crystal  space group  functional  result
Sr8AuSn7O24  P-1, #2  ML-r²SCAN, quasi-harmonic to first order  direction-averaged linear expansion coefficient αL(300 K) computed with the r2SCAN functional 8.5 ×10⁻⁶ K⁻¹
Sr3ZnSi4As8  C2/c, #15  ML-r²SCAN  αV/3 at 300 K 12.4 ×10⁻⁶ K⁻¹
Ag2MgSiTe4  P2, #3  ML-r²SCAN, quasi-harmonic to first order  direction-averaged linear expansion coefficient αL(300 K) computed with the r2SCAN functional 7.6 ×10⁻⁶ K⁻¹
BaCaGa2SnPo4Se2  C2/c  ML-r²SCAN+rVV10  αV/3 at 300 K 14.1 ×10⁻⁶ K⁻¹
YNa3N4  Pm-3m, #221  ML-r²SCAN, quasi-harmonic to first order  direction-averaged linear expansion coefficient αL(300 K) computed with the r2SCAN functional 25.0 ×10⁻⁶ K⁻¹
Fe6Sn2B  Fm-3m, #225  ML-r²SCAN, quasi-harmonic to first order  direction-averaged linear expansion coefficient αL(300 K) computed with the r2SCAN functional 15.5 ×10⁻⁶ K⁻¹
MgCo10Zn4Si5  I4/m  ML-r²SCAN, quasi-harmonic to first order  direction-averaged linear expansion coefficient αL(300 K) computed with the r2SCAN functional 10.9 ×10⁻⁶ K⁻¹
Na6Ag7  R-3m, #166  ML-r²SCAN, quasi-harmonic to first order  direction-averaged linear expansion coefficient αL(300 K) computed with the r2SCAN functional 28.3 ×10⁻⁶ K⁻¹